# Estimates from a network trained on simulations for real and hypothetical materials (not calculations)

amorphous Si37Sn37Te26 / ML-r²SCAN (remark: a learned potential made the glass) / static dielectric constant ε0 25
Si0.76Mg0.24O0.738N0.681 glass / ML-r²SCAN (remark: a learned potential made the glass) / static dielectric constant ε0 8
Si13Se76S11 glass / ML-r²SCAN (remark: a learned potential made the glass) / static dielectric constant ε0 6.8
58SrO·42HfO2 glass / ML-r²SCAN (remark: a learned potential made the glass) / static dielectric constant ε0 15
amorphous Zr84Nb16 oxynitride with 16% N / ML-r²SCAN (remark: a learned potential made the glass) / static dielectric constant ε0 27
Ge27Se61S12 glass / ML-r²SCAN (remark: a learned potential made the glass) / static dielectric constant ε0 7.2
Si54N37O2H7 glass (1.671 g/cc) / ML-r²SCAN (remark: a learned potential made the glass) / static dielectric constant ε0 7.4
Cu4P30Te40S26 glass / ML-r²SCAN (remark: a learned potential made the glass) / static dielectric constant ε0 19
20.1Al2O3·18.8Ta2O5·31.9HfO2·29.2SiO2 glass / ML-r²SCAN (remark: a learned potential made the glass) / static dielectric constant ε0 11
Ca0.64La0.36O0.461N0.48 glass / ML-r²SCAN (remark: a learned potential made the glass) / static dielectric constant ε0 21
55Ta2O5·25.2Ga2O3·19.8HfO2 glass / ML-r²SCAN (remark: a learned potential made the glass) / static dielectric constant ε0 15
amorphous Al63Zr24Hf13 oxide / ML-r²SCAN (remark: a learned potential made the glass) / static dielectric constant ε0 14
63ZnO·26HfO2·11MgO glass / ML-r²SCAN (remark: a learned potential made the glass) / static dielectric constant ε0 15
amorphous Ba65C17Zr13Bi5 oxide / ML-r²SCAN (remark: a learned potential made the glass) / static dielectric constant ε0 15
66.2ZrO2·25La2O3·8.8GeO2 glass / ML-r²SCAN (remark: a learned potential made the glass) / static dielectric constant ε0 23
Ta57Ge29Si14 glass / ML-r²SCAN (remark: a learned potential made the glass) / static dielectric constant ε0 19